Machine-learning estimates for known or invented materials (not simulated directly):

crystal & symmetry & theory & remark & estimated E$_g$ [eV] \\
\hline
triclinic C$_{17}$H$_{18}$N$_2$OS & P$\bar{1}$ & ML-HSE06 & - & 3.64 \\
triclinic C$_{11}$H$_{17}$N$_5$S$_2$ & P$\bar{1}$ & ML-HSE06 & - & 3.78 \\
hexagonal KAlPH & P6$_3$mc & ML-HSE06 & - & 3.07 \\
triclinic YTi$_7$O$_{15}$F & P1 & ML-HSE06 & - & 4.27 \\
tetragonal BaNb$_3$VO$_6$ & P4mm & ML-HSE06 & - & 0.00 \\
TbInSiO5 & Pmmn & ML-HSE06 & 4f levels left out & 4.69 \\
Ba2CrGeSe6 & P-3m1 & ML-HSE06 & - & 0.00 \\
rhombohedral Ba$_2$PbThO$_6$ & R$\bar{3}$ & ML-HSE06 & - & 3.85 \\
Pt2PdSi2 & P4/mbm & ML-HSE06 & - & 0.00 \\
orthorhombic MgTiO$_3$ & Cmcm & ML-GW (G₀W₀@r2SCAN) & - & 4.03 \\
monoclinic Sr$_4$Bi$_{20}$Pt$_2$Rh$_9$Au$_3$ & C2 & ML-HSE06 & - & 0.00 \\
triclinic CsRbNaInH$_6$ & P$\bar{1}$ & ML-HSE06 & - & 3.52 \\
tetragonal Ba$_2$CaZnTe$_2$O$_2$ & I$\bar{4}$ & ML-HSE06 & - & 2.98 \\
hexagonal Sr$_3$CrN$_3$ & P6$_3$/m & ML-HSE06 & - & 0.00 \\
orthorhombic NaMg$_2$AlSe$_4$ & Pmn2$_1$ & ML-DD-r2SCANH with spin-orbit coupling & - & 4.60 \\
orthorhombic Np$_2$SbO$_6$F & Imma & ML-G0W0 with spin-orbit coupling & - & 2.46 \\